AlSbO₃ (space group #160), neutral aluminum monovacancy (V_Al), Al-rich limit
functional: ML-DFT-r2SCAN
formation energy E_f: 11.82 eV

(2 1 1) LaAg₃ surface (space group #221)
functional: ML-DFT-r2SCAN
E_vac − EF: 3.09 eV

face-centered cubic palladium, isolated Co impurity
functional: ML-DFT-r2SCAN
solution energy relative to the elemental solute: -0.13 eV

AuIn2 on GaN(10-10)
functional: ML-r2SCAN with HSE06 band edges
remark: this method failed a lab check
barrier height ΦBn: 1.14 eV

ordered NiRu₂Sn₀.₅Ge₀.₅ (space group #164)
functional: ML-DFT-r2SCAN
G: 76 GPa

InSiPS (space group P1)
functional: ML-r2SCAN and HSE06
static relative permittivity: 17.2

arsenic (space group #166), isolated Ag impurity
functional: ML-r2SCAN+rVV10
solution energy relative to the elemental solute: 1.01 eV

selenium in cobalt at 700 K
functional: ML-DFT-r2SCAN
free energy change per solute atom on segregation from the bulk to grain boundaries: -0.77 eV

amorphous SiO2/HfO2 with an oxide layer of 50% Ce and 50% Bi
functional: ML-DFT-r2SCAN
remark: a learned potential made the glass; this method failed a lab check; the HfO2 is largely crystalline
ΔVT: -0.594 V

Sr₂AgInSbPH₂ (space group #160)
functional: ML-DFT-r2SCAN
estimated bandgap: 0.74 eV

calcium tin oxide (space group #33)
functional: ML-DFT-HSE06
ΔEf: -2.28 eV per atom

Sr₁₆Cr₇FeIr₇Pd (space group #160)
functional: ML-r2SCAN+rVV10
bare plasma frequency ωpl: 1.49 eV

Co (space group P63/mmc), dilute Ag solute
functional: ML-DFT-r2SCAN
solution energy relative to the elemental solute: 1.71 eV

Ti5C2N (space group R-3m)
functional: ML-DFT-r2SCAN
estimated bandgap: 0.00 eV

film of SnSi on alumina
functional: ML-DFT-r2SCAN
remark: a learned potential made the glass
unrelaxed work of separation: 0.81 J/m²

ordered CaHf₀.₂₅Ti₀.₇₅O₃ (space group #107), oxygen vacancy migration, ion charge: -2, path: the easiest
functional: ML-r2SCAN on a learned potential's paths
diffusion barrier: 0.57 eV